Provenance: each value below was estimated by a machine-learned model emulating the named method, and none was calculated or measured. Some random noise has been added.

The estimated HSE06 prediction for the trapping energy (energy released when the neutral cluster binds one more neutral interstitial) of H at an interstitial site added to the BeV cluster in germanium is 2.2 eV.
Checked the estimated HSE06 full dissociation energy (cost of separating the cluster into a vacancy and individual dopants, all neutral) for a complex of one vacancy and one Zn and three Be on adjoining lattice sites in germanium and got about 2.7 eV.
For a system consisting of Co substituting for Si directly beside Cd on the Ge sublattice in SiGe (remark: all defects neutral), the estimated HSE06 pair binding energy is 0.3 eV.
If estimated HSE06 is used for the BiB2V complex in germanium, the resulting overall cluster binding energy (all species neutral, positive when more stable than the fully separated parts) is 1.85 eV.
Here the neutral-pair binding energy (positive when the pair is more stable than its separate neutral parts) for a complex of one vanadium atom in an interstitial position and N occupying one Ge site at nearest-neighbour separation in Ge is given by estimated HSE06 as about 3.4 eV.
Here the overall binding energy for a cluster of one Te and three As substituted next to a vacancy in Ge (Fd-3m) (remark: all defects neutral) is given by estimated HSE06 as 7.0 eV.
Estimated HSE06 | the complex formed when one C atom in an interstitial position joins a cluster of four As substituted next to a vacancy in Si (Fd-3m) | trap binding energy (last interstitial only, all species neutral, positive if trapped) | about 0.3 eV
